# Neural-network predictions for materials that may not exist

Crystal; Space group; Case; Theory; Remark; Result
FeCoGe4(1 1 2) surface; I422, no. 97; -; ML-r2SCAN; -; work function Φ 4.49 eV
In0.875Al0.125P0.9375Sb0.0625/Al0.125Ga0.875As0.8125Sb0.1875 heterostructure (substrate: InP(001)); -; -; ML-HSE06 + spin-orbit coupling; this method failed a lab check; valence band discontinuity ΔEv (positive if higher in In0.875Al0.125P0.9375Sb0.0625) -0.53 eV
ordered Hf0.2Zr0.8Fe; P4/mmm, no. 123; neutral V_Zr, Zr-rich chemical potentials; ML-r2SCAN; -; formation energy 2.80 eV
glassy (In2O3)0.414(B2O3)0.31(SnO2)0.276; -; -; ML-r2SCAN+rVV10; a learned potential made the glass; density ρ 5.53 g/cc
PbZr3Zn8Te12; P1, no. 1; -; ML-HSEsol; -; predicted Eg 0.77 eV
CuAl(11-2)/WTe2(001) interface; -; -; ML-r2SCAN+rVV10; this method failed a lab check; work per unit area to separate the interface into two free surfaces 0.75 J m-2
Co(0001)/Y2Si2O7(111); -; -; ML-r2SCAN+rVV10 with HSE06 band edges; -; n-type Schottky barrier height 2.46 eV
Ce4Nd2Se2SO15; I2_13, no. 199; Li_Nd, optimal growth conditions for forming the defect; ML-r2SCAN with HSE06 band edges; further charges may be stable; formation energy ΔEf with the Fermi level at the center of the bandgap 0.55 eV
glassy Si0.49Ca0.22Sr0.18B0.11O0.976N0.379; -; -; ML-r2SCAN with HSE06's shift; "a learned potential made the glass; this method failed a lab check"; predicted Tauc bandgap Eg 5.12 eV
Mg5O4(OH)Cl; P-3m1, no. 164; -; ML-r2SCAN+rVV10; -; predicted Eg 4.60 eV
GaInSe3; Cc, no. 9; -; ML-r2SCAN and r2SCAN+rVV10; -; static k value 10.8
3C-SiC with an Al0.7Si0.3O1.2N0.3 overlayer; -; -; ML-r2SCAN with hybrid band edges; "a learned potential made the glass; this method failed a lab check"; ΔEc (Al0.7Si0.3O1.2N0.3 relative to 3C-SiC) 2.59 eV